{"formula": "Ga0.13Te0.69Se0.02S0.16 glass", "xc": "ML-r2SCAN+rVV10", "remark": "a learned potential made the glass", "density [g/cm³]": 5.21}
{"formula": "In0.3125Ga0.6875As0.8125Sb0.1875–Cd0.8125Zn0.1875Se heterointerface, (001) orientation, at the in-plane lattice constant of InP", "xc": "ML-HSE06+SOC", "remark": "this method failed a lab check", "hole barrier from the first layer into the second [eV]": 0.98}
{"formula": "Ag2GaPdSc4", "sg": "R-3m", "xc": "ML-r2SCAN", "shear modulus [GPa]": 36.1}
{"formula": "(10-1)-oriented OsRuS2Te2 surface", "sg": "Pc", "xc": "ML-RPBE", "adsorption energy of H by RPBE [eV]": -0.44}
{"formula": "In0.25Al0.125Ga0.625N–AlN heterointerface, (0001) orientation, at the in-plane lattice constant of ZnO", "xc": "ML-HSE06+SOC", "remark": "this method failed a lab check", "electron barrier from the first layer into the second [eV]": 1.72}
{"formula": "AlHg2Mg", "sg": "Fm-3m", "xc": "ML-r2SCAN", "resistivity at 300 K [μΩ cm]": 8.7}
{"formula": "HfNi/a-HfO2, with 4.5 O/nm² at the interface", "xc": "ML-r2SCAN", "remark": "a learned potential made the glass", "unrelaxed work of separation [J/m²]": 4.04}
{"formula": "(100)-oriented CrMoNiO6 surface", "sg": "P2_1/c", "xc": "ML-r2SCAN", "ionization potential [eV]": 7.07}